# A fitted model's guesses (not first-principles results)

Formula & Theory & Remark & Energy of formation from the elements [eV per atom] \\
\hline
glassy 55HfO2·24TiO2·21BaO & ML-r2SCAN+rVV10 & a learned potential made the glass & -3.6 \\
glassy (B2O3)0.8(La2O3)0.2 & ML-r2SCAN+rVV10 & a learned potential made the glass & -2.9 \\
glassy 28.3Ta2O5·22.5Y2O3·33.3ZrO2·15.8Sc2O3 & ML-r2SCAN+rVV10 & a learned potential made the glass & -3.5 \\
glassy 74.9ZrO2·18.2SiO2·7Y2O3 & ML-r2SCAN+rVV10 & a learned potential made the glass & -3.6 \\
amorphous Co79B8Si7Ti6 & ML-r²SCAN & a learned potential made the glass & 0.0 \\
glassy B77C16H7 (at.%, 1.820 g/cm3) & ML-r2SCAN+rVV10 & a learned potential made the glass & 0.3 \\
amorphous Si56P28Y16 oxide & ML-r2SCAN+rVV10 & a learned potential made the glass & -2.9 \\
glassy W38Sb62 & ML-r²SCAN & a learned potential made the glass & 0.3 \\